Q: What does ML-r2SCAN with HSE06 band edges give for WN on Ga2AsSb(001) (remark: this method failed a lab check)?
A: The Schottky barrier to the conduction band is -0.01 eV.

Task: estimate the ML-r2SCAN meta-GGA result for GeAsO5H (P-1, no. 2).
Answer: heat of formation -1.42 eV per atom

Q: What does ML-r2SCAN meta-GGA give for AgAu2 (C2/m, no. 12)?
A: The heat of formation is -0.04 eV per atom.

Q: What does ML-r2SCAN meta-GGA give for Sb3Ta on amorphous Al2O3 (remark: a learned potential made the glass)?
A: The ideal work of separation with unrelaxed surfaces is 0.23 J/m².

Q: What does ML-r2SCAN meta-GGA give for Y2AgAuS4 (P-6m2) (at 300 K)?
A: The isotopically pure lattice thermal conductivity is 4.0 W/mK.

Q: What does ML-r2SCAN meta-GGA give for Ti10Si3B17 (Imma, no. 74)?
A: The bulk elastic modulus is 238 GPa.

Q: What does ML-r2SCAN+rVV10 with HSE06 band edges give for a tetragonal BiOI(001)/monoclinic Bi2In4S9(100) stack?
A: The band offset VBM(BiOI) − VBM(Bi2In4S9) is 0.07 eV.

Task: estimate the ML-r2SCAN meta-GGA result for paired Mo-on-Co and Co-on-Mo antisites in Co4MoHf (F-43m, no. 216) (charge: 0).
Answer: formation energy of a close antisite pair 0.70 eV